Surrogate-model predictions

ML-r2SCAN+rVV10 predicts that Fe(110) on top of InBO3(10-14) (remark: this method failed a lab check: work of separation) has an interface separation energy of 1.61 J/m2.

ML-r2SCAN+rVV10 gives Sn(100) on top of BiCuS2(001) (remark: this method failed a lab check: work of separation) an interface separation energy of 0.52 J/m2.

ML-r2SCAN+rVV10 predicts that SiSe2(110) on top of ZnGa2Te4(100) has an interface separation energy of 0.19 J/m2.

ML-r2SCAN+rVV10 gives In(110) on top of Nb2GaC(10-10) an interface separation energy of 1.69 J/m2.